Estimated by a model fitted to DFT

Within estimated r2SCAN+rVV10, the Sr(111)–YF3(001) interface (remark: this method failed a lab check: a work of adhesion's change between two substrates) is found to have a W_sep of 0.9 J/m².